ML estimates for real and hypothetical materials (not simulated directly):

Calculations on SiCu$_{5}$In$_{4}$ (Cmmm, No. 65) with ML-r2SCAN yield a Fermi-level spin polarization magnitude of 3 %.